Within ML-r2SCAN+rVV10, a hexagonal MoTe2 (0001)/hexagonal WSe2 (0001) stack (remark: this method failed a lab check) is found to have a work of separation of 0.33 J/m². Within ML-r2SCAN+rVV10, a cubic Ac (100)/orthorhombic Bi2TeO6 (010) stack, coincidence cell 2 (remark: this method failed a lab check) is found to have a work of separation of 4.75 J/m². Within ML-r2SCAN+rVV10, P3121 Se(10-10) on I41/amd LuVO4(100) (remark: this method failed a lab check) is found to have a work of separation of 0.34 J/m². a hexagonal InGaO3 (10-12)/cubic Ge (110) stack, coincidence cell 2 was studied in ML-r2SCAN+rVV10 (remark: this method failed a lab check), where its work of separation equals 1.59 J/m². Within ML-r2SCAN+rVV10, a cubic BAs (110)/cubic CoSi2 (111) stack (remark: this method failed a lab check) is found to have a work of separation of 1.90 J/m². an orthorhombic Ru5Si3 (110)/trigonal Mg3Sb2 (10-11) stack was studied in ML-r2SCAN+rVV10 (remark: this method failed a lab check), where its work of separation equals 2.14 J/m². Within ML-r2SCAN+rVV10, a cubic Ar (100)/rhombohedral B (10-11) stack (remark: this method failed a lab check) is found to have a work of separation of 0.19 J/m². Within ML-r2SCAN+rVV10, a tetragonal Sr2TiO4 (001)/hexagonal Tb (0001) stack (remark: this method failed a lab check) is found to have a work of separation of 1.83 J/m².